The following values are all machine-learning estimates of the named functional's results, rather than calculations or measurements. Some random noise has been added.

The minimum segregation energy (interface minus semiconductor interior, at the most favourable site) that estimated r2SCAN meta-GGA assigns to Be occupying one Si site at the boundary between Si(111) and a film of ScSi (remark: an idealized interface) is -1.8 eV.
For the interface segregation energy of substitutional Se on the Si site at the interface that Si(001) forms with a-Sc₀.₆La₀.₄O₁.₅ (remark: an idealized interface; a learned potential made the glass), estimated r2SCAN meta-GGA yields -1.4 eV.
Checked the estimated r2SCAN meta-GGA bulk-to-interface segregation energy for the Cd/Ge(001) heterointerface hosting Te substituting for Ge (remark: an idealized interface) and got -2.3 eV.
We report the estimated r2SCAN meta-GGA bulk-to-interface segregation energy for one Ti atom in an interstitial position at the plane of contact between Mo and Si(110) (remark: an idealized interface) as about -2.5 eV.
Here the best-site segregation energy for interstitial Sc at the junction of a-Sc₀.₉Al₀.₁O₁.₅ and Si(001) (remark: an idealized interface; a learned potential made the glass) is given by estimated r2SCAN meta-GGA as -3.3 eV.
For the Na_i defect at the interface between Sb (arsenic type) and SiGe(001) (remark: an idealized interface), we find the estimated r2SCAN meta-GGA segregation energy (minimum dopant energy over interface sites minus its energy within the semiconductor) to be -3.0 eV.
Estimated interfacial dopant segregation energy for substitutional Se in the interfacial region of Sc₃Si₅/SiGe(110) (remark: an idealized interface) (estimated r2SCAN meta-GGA): about -3.59 eV.
If estimated r2SCAN meta-GGA is used for the Al-on-Si substitution where W₅Si₃ meets Si(111) (remark: an idealized interface), the resulting energy of segregation (dopant at the optimal interface site minus dopant in the semiconductor) is -1.0 eV.
The estimated r2SCAN meta-GGA number for the segregation energy (negative when the best interface site is more stable than a site inside the semiconductor) of an interface between Na and Ge(111) containing Mg on the Ge sublattice (remark: an idealized interface) is about -0.58 eV.
In the estimated r2SCAN meta-GGA description of Sb at a site normally held by Si at the junction of Er (hcp) and Si(110) (remark: an idealized interface), the dopant segregation energy (best interface site relative to the semiconductor interior, negative if the interface is preferred) is about -1.23 eV.
The entry for the F_i defect at the boundary between Si(110) and a film of RuO₂ (rutile type) (remark: an idealized interface) records the estimated r2SCAN meta-GGA segregation energy as about -1.9 eV.
Note on Lu₅Si₃ (relaxed from COD 7222809) on Si(001) with interstitial Na at the interface (remark: an idealized interface): interfacial dopant segregation energy with estimated r2SCAN meta-GGA is -1.1 eV.
Our estimated r2SCAN meta-GGA estimate of the segregation energy (energy change on moving the dopant from inside the semiconductor to its most stable interface site) for an interstitial Zn atom at the interface of Si(001) with an overlayer of Be₅Au (remark: an idealized interface) is about -2.17 eV.
We consider Sn occupying one Si site placed at the Ru (hcp)-on-Si(111) interface (remark: an idealized interface), for which the estimated r2SCAN meta-GGA minimum segregation energy (interface minus semiconductor interior, at the most favourable site) is -0.4 eV.
In the case of substitutional Be sitting between the Ni film and the Si(001) surface (remark: an idealized interface), the best-site segregation energy (interface minus semiconductor interior) from estimated r2SCAN meta-GGA is about -2.03 eV.
[estimated r2SCAN meta-GGA] The segregation energy (dopant energy at the best interface site minus that inside the semiconductor) for one N atom in place of a host Si atom at the Ta₂AlC (MAX phase)/Si(111) interface (remark: an idealized interface) is -2.9 eV.
Result for a single N interstitial at the interface of Si(110) with an overlayer of Mo₃Ge (A15) (remark: an idealized interface), estimated r2SCAN meta-GGA level, solute segregation energy (energy with the dopant at its preferred interface site less that with it in the semiconductor): -1.6 eV.
